formula & theory & remark & static dielectric constant \\
\hline
amorphous Si21.3Ge7.3Ti4.7O66.7 & ML-DFT (r2SCAN) & a learned potential made the glass & 4.9 \\
amorphous SiCOH (atomic ratio Si:C:O:H = 42:35:3:20, density 2.064 g/cm³) & ML-DFT (r2SCAN) & a learned potential made the glass & 8 \\
amorphous Mg46Te45Sb9 oxide & ML-DFT (r2SCAN) & a learned potential made the glass & 14 \\
amorphous Si29.1Ti4.6Al1.8O53.6N11 & ML-DFT (r2SCAN) & a learned potential made the glass & 5.8 \\
amorphous Zr52Si27La13Hf8 oxide & ML-DFT (r2SCAN) & a learned potential made the glass & 17 \\
amorphous Si24.4Al9B4.1O49.9N12.5 & ML-DFT (r2SCAN) & a learned potential made the glass & 5.3 \\
amorphous SiO2–Al2O3–Nb2O5–Ta2O5 (48.5 mol% SiO2, 21.2 mol% Al2O3, 18.9 mol% Nb2O5, 11.4 mol% Ta2O5) & ML-DFT (r2SCAN) & a learned potential made the glass & 9 \\
amorphous In22.1Ti9.6W3.9O64.3 & ML-DFT (r2SCAN) & a learned potential made the glass & 20 \\
amorphous GeN (atomic ratio Ge:N = 91:9, density 2.344 g/cm³) & ML-DFT (r2SCAN) & a learned potential made the glass & 23 \\
amorphous Sn19.3Hf9.3Si4.7O66.7 & ML-DFT (r2SCAN) & a learned potential made the glass & 14 \\
amorphous Hf53Zr39Ti8 oxide & ML-DFT (r2SCAN) & a learned potential made the glass & 22 \\
amorphous Ge46Se38S16 & ML-DFT (r2SCAN) & a learned potential made the glass & 17 \\
amorphous Ti20.4Bi11.3Zr3.5O64.8 & ML-DFT (r2SCAN) & a learned potential made the glass & 31 \\
amorphous Ta17.9Si12.4O69.7 & ML-DFT (r2SCAN) & a learned potential made the glass & 10 \\
amorphous Zn39.2In8.6O52.2 & ML-DFT (r2SCAN) & a learned potential made the glass & 13 \\
amorphous SiAsTe (atomic ratio Si:As:Te = 17:21:62) & ML-DFT (r2SCAN) & a learned potential made the glass & 17 \\